# ML estimates for possibly hypothetical materials

ML-r2SCAN shifted to the HSE06 gap predicts that Na6O(PO4)Cl [F-43m] has an onset of direct absorption at 10 per μm of 5.9 eV. ML-r2SCAN+rVV10 shifted to the HSE06 gap gives cesium rhenium sulfide (Cs2Re2S5) [R-3c] an onset of direct absorption at 10 per μm of 2.4 eV. ML-r2SCAN shifted to the HSE06 gap gives barium strontium zinc oxide (Ba9Sr3Zn4O16) [Fddd] an onset of direct absorption at 10 per μm of 4.9 eV. ML-r2SCAN shifted to the HSE06 gap predicts that CoHg2BS4 [Pmn21] has an onset of direct absorption at 10 per μm of 2.2 eV. ML-r2SCAN+rVV10 shifted to the HSE06 gap predicts that C14H12F2MnO6 [P21/c] has an onset of direct absorption at 10 per μm of 4.6 eV. ML-r2SCAN shifted to the HSE06 gap gives Na6Ca6MgZr2O14 [P1] an onset of direct absorption at 10 per μm of 6.2 eV. ML-r2SCAN+rVV10 shifted to the HSE06 gap gives Ca4Mg2Mn2FeTe9 [P-1] an onset of direct absorption at 10 per μm of 2.5 eV. ML-r2SCAN+rVV10 shifted to the HSE06 gap gives cesium zinc platinum sulfide (Cs2ZnPtS4) [Fddd] an onset of direct absorption at 10 per μm of 2.4 eV. ML-r2SCAN shifted to the HSE06 gap predicts that BaAg2CaF6 [C2/m] has an onset of direct absorption at 10 per μm of 6.6 eV. ML-r2SCAN+U shifted to the HSE06 gap predicts that cadmium oxide (Cd3O4) [I41/a] has an onset of direct absorption at 10 per μm of 2.4 eV. ML-r2SCAN shifted to the HSE06 gap gives Sr6TaCd2Sb3O18 [P-3m1] an onset of direct absorption at 10 per μm of 5.4 eV. ML-r2SCAN shifted to the HSE06 gap predicts that Zr3OsO8 [I-42m] has an onset of direct absorption at 10 per μm of 3.4 eV. ML-r2SCAN shifted to the HSE06 gap gives sodium magnesium oxide (Na6MgO4) [P63mc] an onset of direct absorption at 10 per μm of 4.4 eV. ML-r2SCAN shifted to the HSE06 gap gives Gd2Ti10Ge3O25 [P-4m2] an onset of direct absorption at 10 per μm of 2.4 eV. ML-r2SCAN+U+rVV10 shifted to the HSE06 gap predicts that potassium thallium manganese bromide (KTlMnBr4) [P21/m] has an onset of direct absorption at 10 per μm of 4.9 eV. ML-r2SCAN+rVV10 shifted to the HSE06 gap gives YSbOSe2 [P4/nmm] an onset of direct absorption at 10 per μm of 0.6 eV. ML-r2SCAN shifted to the HSE06 gap gives radium scandium aluminum oxide (Ra6Sc2Al4O15) [P2/c] an onset of direct absorption at 10 per μm of 6.2 eV. ML-r2SCAN+rVV10 shifted to the HSE06 gap predicts that barium rhenium chloride (BaReCl6) [R-3m] has an onset of direct absorption at 10 per μm of 3.4 eV. ML-r2SCAN+U shifted to the HSE06 gap predicts that lithium bismuth magnesium oxide (LiBiMgO5) [P-1] has an onset of direct absorption at 10 per μm of 3.9 eV. ML-r2SCAN shifted to the HSE06 gap gives Ca6Nb3Bi6Sb5O32 [P31m] an onset of direct absorption at 10 per μm of 3.3 eV. ML-r2SCAN shifted to the HSE06 gap gives Sr2Cu2NpS5 [C2/m] an onset of direct absorption at 10 per μm of 2.3 eV. ML-r2SCAN+rVV10 shifted to the HSE06 gap predicts that C11H8FNO [P-1] has an onset of direct absorption at 10 per μm of 3.7 eV. ML-r2SCAN+rVV10 shifted to the HSE06 gap predicts that neodymium yttrium bromide (NdYBr3) [C2/m] has an onset of direct absorption at 10 per μm of 1.4 eV. ML-r2SCAN shifted to the HSE06 gap predicts that Ba3TbCrHO9 [I41/a] has an onset of direct absorption at 10 per μm of 3.1 eV.